Machine-learned estimates follow: all values approximate what the named method would give, and none is a calculation or measurement. Some random noise has been added.

Applied to the Mg/Si(111) heterointerface hosting one Sb atom in place of a host Si atom (remark: an idealized interface), estimated DFT-r2SCAN gives the interface segregation energy (referenced to the dopant inside the semiconductor, negative if the best interface site attracts it) as -0.8 eV.
The table lists the estimated DFT-r2SCAN interface segregation energy (lowest-energy interface site minus semiconductor bulk site) for one Al atom in an interstitial position at the NiAl/Ge(110) interface (remark: an idealized interface) as -2.6 eV.
For the P-on-Si substitution placed at the HfB₂-on-Si(100) interface (remark: an idealized interface), we find the estimated DFT-r2SCAN segregation energy (final minus initial energy as the dopant leaves the semiconductor interior for the best interface site) to be -1.17 eV.
According to estimated DFT-r2SCAN, the segregation energy (best interface site versus semiconductor bulk, negative values favour pile-up) for the Mn_i defect at the buried interface of Ga (α-gallium)-covered Si(100) (remark: an idealized interface) equals -1.2 eV.
Our estimated DFT-r2SCAN estimate of the segregation energy (negative when the best interface site is more stable than a site inside the semiconductor) for the Pt₂Si/Si(110) heterointerface hosting N substituting for Si (remark: an idealized interface) is -1.5 eV.
Based on estimated DFT-r2SCAN, the segregation energy per atom (most stable interface position minus a position inside the semiconductor) for B occupying one Si site in the interfacial region of Pb/Si(110) (remark: an idealized interface) is estimated at -0.53 eV.
What does estimated DFT-r2SCAN give for the dopant segregation energy (best interface site relative to the semiconductor interior, negative if the interface is preferred) of an interface between RhSn₂ (relaxed from COD 1523795) and Si(111) containing the C-on-Si substitution (remark: an idealized interface)? -0.1 eV.
If estimated DFT-r2SCAN is used for a single Se atom replacing Si at the boundary between Si(111) and a film of Bi (remark: an idealized interface), the resulting interfacial segregation energy (energy at the preferred interface site, taking the semiconductor interior as zero) is about -1.9 eV.
Estimated bulk-to-interface transfer energy (dopant energy at the best interface site minus that in the semiconductor) for interstitial N at the buried interface of Ca₅Ge₃ (relaxed from COD 1525750)-covered Si(100) (remark: an idealized interface) (estimated DFT-r2SCAN): -2.0 eV.
For the segregation energy for vanadium at an interstitial site at the junction of YPt₂ (relaxed from COD 2310882) and Si(100) (remark: an idealized interface), the estimated DFT-r2SCAN value is about -1.2 eV.
Within estimated DFT-r2SCAN, the interfacial segregation energy (energy at the preferred interface site, taking the semiconductor interior as zero) for the RhGe/Si(100) heterointerface hosting substitutional Ga on the Si site (remark: an idealized interface) comes to -1.10 eV.
If you need the segregation energy (minimum dopant energy over interface sites minus its energy within the semiconductor) for one Ta atom in an interstitial position at the junction of amorphous Y₀.₆B₀.₄O₁.₅ and Si(100) (remark: an idealized interface; a learned potential made the glass), estimated DFT-r2SCAN gives 0.09 eV.
Checked the estimated DFT-r2SCAN interfacial segregation energy (energy at the preferred interface site, taking the semiconductor interior as zero) for V₃Ge on Si(111) with one Cu atom in an interstitial position at the interface (remark: an idealized interface) and got about -1.3 eV.
The table lists the estimated DFT-r2SCAN segregation energy (final minus initial energy as the dopant leaves the semiconductor interior for the best interface site) for the Li/Ge(111) interface with an interstitial Ta atom (remark: an idealized interface) as about -2.3 eV.
Note that the estimated DFT-r2SCAN interfacial segregation energy for a single As atom replacing Si at an interface site in the Sc₃Si₅/SiGe(110) stack (remark: an idealized interface) is -2.00 eV.
Next is one Ag atom in an interstitial position in the interfacial region of Yb (fcc)/Ge(111) (remark: an idealized interface), where estimated DFT-r2SCAN puts the dopant segregation energy (positive if the dopant prefers the semiconductor interior to every interface site) at about -2.2 eV.
